Estimated by a model fitted to DFT

Fm-3m Xe(110) on Fm-3m SrCl2(111) was studied in estimated r2SCAN+rVV10, where its W_sep equals 0.13 J m⁻². TiSi2(021) [Cmcm] deposited on ZrRu(100) was studied in estimated r2SCAN+rVV10, where its W_sep equals 4.71 J m⁻². LuIr2(110) deposited on CaTi2O4(001) was studied in estimated r2SCAN+rVV10, where its W_sep equals 2.23 J m⁻². P4/nmm InBi(001) on Pbcn W2C(111) was studied in estimated r2SCAN+rVV10, where its W_sep equals 2.35 J m⁻². PrCd(110) deposited on CuInS2(110) was studied in estimated r2SCAN+rVV10 (remark: this method failed a lab check: work of separation), where its W_sep equals 2 J m⁻². cubic TaN(100) deposited on CdSnAs2(100) was studied in estimated r2SCAN+rVV10 (remark: this method failed a lab check: work of separation), where its W_sep equals 0.91 J m⁻². Within estimated r2SCAN+rVV10, Pm-3n V3Si(100) on P-31m Li2ZrF6(10-10) (remark: this method failed a lab check: work of separation) is found to have a W_sep of 0.77 J m⁻². Pmn21 Cu2HgSiS4(010) on Pmn21 Ag3PS4(010) was studied in estimated r2SCAN+rVV10, where its W_sep equals 0.67 J m⁻². Within estimated r2SCAN+rVV10, Ir(111) bonded to LaScO3(001) (remark: this method failed a lab check: a work of adhesion's change between two substrates) is found to have a W_sep of 1.54 J m⁻². Ba(110) on Ga2O3(11−20) (corundum structure) was studied in estimated r2SCAN+rVV10 (remark: this method failed a lab check: a work of adhesion's change between two substrates), where its W_sep equals 2.05 J m⁻². Within estimated r2SCAN+rVV10, P6/mmm TaB2(10-11) on P63/mmc Zr(0001) is found to have a W_sep of 4.35 J m⁻². Within estimated r2SCAN+rVV10, I41/amd Sn(101) on P6/mmm SrPd5(10-10) is found to have a W_sep of 3.3 J m⁻². Within estimated r2SCAN+rVV10, Cd(0001) bonded to VSi-terminated V3Si(001) (remark: this method has passed no lab check, and failed one on pairs that react) is found to have a W_sep of 2.07 J m⁻². Within estimated r2SCAN+rVV10, ScSi(111) deposited on Pb(100) is found to have a W_sep of 1.17 J m⁻². Mo3Si(110) deposited on Zr2Si(211) was studied in estimated r2SCAN+rVV10, where its W_sep equals 4.17 J m⁻². Within estimated r2SCAN+rVV10, Ir(111) deposited on FePt(100) is found to have a W_sep of 4.87 J m⁻². Au(110) deposited on Sn(100) was studied in estimated r2SCAN+rVV10, where its W_sep equals 1.85 J m⁻². P63/mmc Os(0001) on Pnma CaH2(011) was studied in estimated r2SCAN+rVV10 (remark: this method failed a lab check: work of separation), where its W_sep equals 2.26 J m⁻². P63/mmc MnTe(10-10) on P-3m1 Mg3Sb2(10-11) was studied in estimated r2SCAN+rVV10, where its W_sep equals 0.44 J m⁻². Ta(110) bonded to Ta2C(01−11) was studied in estimated r2SCAN+rVV10 (remark: this method has passed no lab check, and failed one on pairs that react), where its W_sep equals 4.5 J m⁻². Within estimated r2SCAN+rVV10, Al(111) deposited on Nb5Ge3(101) is found to have a W_sep of 2.95 J m⁻². P42/n Zr3Ge(100) on P63mc ZnO(11-20) was studied in estimated r2SCAN+rVV10 (remark: this method failed a lab check: work of separation), where its W_sep equals 3.2 J m⁻². Within estimated r2SCAN+rVV10, TaSi2(0001) deposited on VTc(111) is found to have a W_sep of 4.83 J m⁻². CuGaS2(101) deposited on AlInN2(100) [wurtzite (11-20)] was studied in estimated r2SCAN+rVV10, where its W_sep equals 1.31 J m⁻².